Neural-network predictions for real and hypothetical materials.

AgGeSeS2 (C2/m), (131) surface; an ML model of the study of adsorption in HSE06 (starting from r2SCAN's structures); E_ads(S) from HSE06 0.57 eV
tetragonal La2YCu2 (P4/mbm, no. 127), (100) slab; ML-RPBE; oxygen adsorption energy calculated with the RPBE functional -3.12 eV
trigonal Hf2MoC3 (P-3m1, no. 164), (10-13) slab; an ML model of the study of adsorption in HSE06+D4 (starting from r2SCAN's structures); ΔE_ads of N (HSE06-D4) -0.98 eV
tetragonal MnIrCuGa (I-4m2, no. 119), (100) slab; an ML model of the study of adsorption in HSE06+D4 (starting from r2SCAN's structures); ΔE_ads of H (HSE06-D4) -0.80 eV
orthorhombic Rh2In (Pnma, no. 62), (100) slab; ML-DFT-r2SCAN; ΔE_ads(NH3) at the r²SCAN level -0.86 eV
AgMo6S8 Chevrel phase, (10-11) slab; ML-RPBE; oxygen adsorption energy calculated with the RPBE functional 0.66 eV
MgHf4O5 (I4/m), (001) surface; an ML model of the study of adsorption in HSE06 (starting from r2SCAN's structures); E_ads(N) from HSE06 -2.32 eV
monoclinic Al2B5 (P2_1/m, no. 11), (101) slab; ML-RPBE; adsorption energy of OH calculated with the RPBE functional -1.55 eV
orthorhombic BaY2Te4 (Cmcm, no. 63), (111) slab; an ML model of the study of adsorption in HSE06+D4 (starting from r2SCAN's structures); adsorption energy E_ads of CO calculated using HSE06 with the D4 dispersion correction -0.62 eV
Ag2HgSiTe3Se (Cm), (010) surface; an ML model of the study of adsorption in HSE06+D4 (starting from r2SCAN+rVV10's structures); ΔE_ads of S (HSE06-D4) 0.04 eV
RhGe2 (Pnnm), (010) surface; ML-RPBE; chlorine adsorption energy calculated with the RPBE functional -0.75 eV
tetragonal YBe4B4 (P4_2/nmc, no. 137), (001) slab; an ML model of the study of adsorption in HSE06+D4 (starting from r2SCAN's structures); ΔE_ads of H (HSE06-D4) -1.21 eV
hexagonal Tb2FeCo3 (P6_3/mmc, no. 194), (10-12) slab; ML-RPBE; oxygen adsorption energy calculated with the RPBE functional -1.91 eV
tetragonal IrIn2Sn (P4_2/mnm, no. 136), (111) slab; ML-BEEF-vdW, on RPBE's structures; ΔE_ads of S* (DFT, BEEF-vdW) -0.82 eV
orthorhombic Ba3Be2O5 (Immm, no. 71), (112) slab; ML-RPBE; carbon adsorption energy calculated with the RPBE functional 4.18 eV
monoclinic ScNbO4 (C2/m, no. 12), (001) slab; an ML model of the study of adsorption in HSE06 (starting from r2SCAN's structures); E_ads(S) from HSE06 1.27 eV
ZnSiNb2O8 (P2), (101) surface; an ML model of the study of adsorption in HSE06+D4 (starting from r2SCAN's structures); ΔE_ads of N (HSE06-D4) 2.29 eV
tetragonal Sc4TiN5 (I4, no. 79), (001) slab; ML-RPBE; hydrogen adsorption energy calculated with the RPBE functional 0.22 eV
tetragonal Mn3CuPo4 (P-42m, no. 111), (001) slab; ML-RPBE; nitrogen adsorption energy calculated with the RPBE functional 1.72 eV
orthorhombic UHf3C4 (Cmmm, no. 65), (201) slab; ML-RPBE; adsorption energy of OH calculated with the RPBE functional -0.73 eV
tetragonal Zn8Ag4Cd (I4/mmm, no. 139), (100) slab; an ML model of the study of adsorption in HSE06+D4 (starting from r2SCAN+rVV10's structures); adsorption energy E_ads of CO calculated using HSE06 with the D4 dispersion correction -0.34 eV
tetragonal MgBe(SeO4)2 (P-4, no. 81), (210) slab; ML-RPBE; hydrogen adsorption energy calculated with the RPBE functional -0.15 eV
trigonal Pd2Pt7 (P-31m, no. 162), (0001) slab; an ML model of the study of adsorption in HSE06+D4 (starting from r2SCAN's structures); adsorption energy E_ads of CO calculated using HSE06 with the D4 dispersion correction -1.87 eV
monoclinic RhPd2Ge6 (P2_1/c, no. 14), (100) slab; ML-RPBE; hydrogen adsorption energy calculated with the RPBE functional 0.12 eV